1. NbTiSr2O6 (space group P4/mmm): ML-r2SCAN+U least unscreened plasma energy over polarisations 3.2 eV
2. RhSn2FeSc2 (space group P4/nmm): ML-r2SCAN meta-GGA least unscreened plasma energy over polarisations 2.1 eV
3. Ni4MnNb (space group C2/m): ML-r2SCAN meta-GGA least unscreened plasma energy over polarisations 2.6 eV
4. CoGa4La2SiAs2 (space group P-3m1): ML-r2SCAN meta-GGA least unscreened plasma energy over polarisations 1.5 eV
5. PdGa4B4 (space group P-1): ML-r2SCAN meta-GGA least unscreened plasma energy over polarisations 2.9 eV
6. In2Mg3Ge2 (space group C2/m): ML-r2SCAN meta-GGA least unscreened plasma energy over polarisations 3.6 eV
7. Ni6FeAl7Sc (space group P-3c1): ML-r2SCAN meta-GGA least unscreened plasma energy over polarisations 2.7 eV
8. RhAl7 (space group Fm-3m): ML-r2SCAN meta-GGA least unscreened plasma energy over polarisations 6.4 eV